Calculated results with some random noise added

monoclinic HfO2, 1NN complex of substitutional F on the O site with one S atom in place of a host O atom by approximate HSE06 (remark: a level of F_O–S_O may be missing) -> E_B (neutral) 0.2 eV
corundum (Al2O3), Hf_Al substitution beside substitutional C on the Al sublattice by approximate HSE06 (remark: C_Al–Hf_Al(-4) can rearrange into a lower defect; C_Al–Hf_Al(-4) has rearranged away from the named sites; the host may rearrange around C_Al–Hf_Al(-4); C_Al–Hf_Al(-4) may not be converged; the host may rearrange around C_Al(-3)) -> energy released by the reaction C_Al(-3) + Hf_Al(-1) → C_Al–Hf_Al(-4) 3.58 eV
α-quartz SiO2 in P3221, Hf atom occupying a Si site paired with Zr substituting for Si by approximate HSE06 -> complex binding energy for total charge 0 -0.38 eV
rhombohedral perovskite LaAlO3, nearest-neighbour configuration of a single Si atom replacing Al and F on the O sublattice by approximate HSE06 -> binding energy, neutral complex from neutral partners 0.27 eV
β-Ga2O3, C on O's site next to In on Ga's site by approximate HSE06 -> complex binding energy for total charge -1 0.03 eV
zinc-blende GaP in F-43m, N_P-H_i pair by approximate HSE06 -> binding energy (positive if they attract) (Fermi level at the valence band's top) 1.07 eV
4H-SiC, oxygen replacing a carbon atom beside beryllium in place of one silicon atom by approximate HSE06 -> binding energy evaluated at mid-gap 3.65 eV
crystalline InGaZnO4, with Ga and Zn ordered in rows, vacancy on the Zn sublattice directly beside a vacancy left by a missing O atom by approximate HSE06 -> energy released by the reaction v_O(+2) + v_Zn(-1) → v_O–v_Zn(+1) 1.21 eV
Si-I, vacancy left by a missing Si atom in the first coordination shell of Te occupying one Si site by approximate HSE06 (remark: the host may rearrange around v_Si(-2)) -> charge-conserving binding energy for Te_Si(+1) + v_Si(-2) → Te_Si–v_Si(-1) 2.95 eV
Hf0.5Zr0.5O2 in hafnia's polar orthorhombic form, with Hf and Zr in alternate (001) planes, W occupying one Hf site and an extra O atom between lattice sites on neighbouring sites by approximate HSE06 -> pair binding energy for a Fermi level at mid-gap 1.2 eV
cubic Sc2O3 in Ia-3, Al_Sc substitutional defect paired with the Mg_Sc substitutional defect at nearest-neighbour distance by approximate HSE06 -> binding energy when E_F lies at mid-gap 0.01 eV
zinc-blende GaAs, complex of As in place of one Ga atom and Zn substituting for Ga by approximate HSE06 -> binding energy (positive if they attract) (Fermi level at the valence band's top) 0.5 eV
HfSiO4 in I41/amd, O monovacancy and La occupying one Hf site side by side by approximate HSE06 -> binding energy of the pair in charge state -1 0.88 eV
alpha-GaN, V_N defect and a single Al atom replacing Ga side by side by approximate HSE06 -> energy lowering upon pairing, Al_Ga(0) + v_N(+1) → Al_Ga–v_N(+1) -0.17 eV
m-ZrO2, nearest-neighbor pair of Mg on the Zr site and Ga in place of one Zr atom by approximate HSE06 (remark: the host may rearrange around Ga_Zr–Mg_Zr(0)) -> binding energy for all-neutral constituents 1.28 eV
sphalerite (ZnS), complex of Al on the Zn sublattice and Na occupying one Zn site at nearest-neighbour separation by approximate HSE06 -> binding energy of the neutral pair 3.54 eV
wurtzite AlN, S on N's site next to Y on Al's site by approximate HSE06 -> binding energy associated with S_N(0) + Y_Al(0) → S_N–Y_Al(0) -0.08 eV
α-quartz GeO2 in P3121, N_O-H_i pair by approximate HSE06 -> binding energy (positive if they attract) (between neutral defects) 4.59 eV
bixbyite In2O3, Zr on the In site beside N substituting for O by approximate HSE06 (remark: N_O–Zr_In(+3) has rearranged away from the named sites) -> charge-conserving binding energy for N_O(+2) + Zr_In(+1) → N_O–Zr_In(+3) -0.4 eV
2H-MoS2 in P63/mmc, substitutional Ta on the Mo site as a nearest neighbour of one N atom in place of a host S atom by approximate HSE06 -> binding energy (positive if they attract) (N_S(0) + Ta_Mo(-1) → N_S–Ta_Mo(-1)) 0.53 eV
α-Ge, In on Ge's site next to interstitial O by approximate HSE06 -> charge-neutral pair binding energy -0.14 eV
C in Fd-3m, H_i-H_i complex by approximate HSE06 -> binding energy evaluated at mid-gap 2.43 eV
wurtzite ZnO, Li on Zn's site next to interstitial Li by approximate HSE06 (remark: a level of Li_Zn(0) may be missing; Li_Zn probably holds its hole too weakly here) -> binding energy, neutral complex from neutral partners 3.62 eV
hexagonal La2O3 in P-3m1, complex of an Al atom occupying a La site and Hf at a La site by approximate HSE06 (remark: a level of Hf_La(0) may be missing) -> binding energy (positive if they attract) (Al_La(-1) + Hf_La(0) → Al_La–Hf_La(-1)) 0.46 eV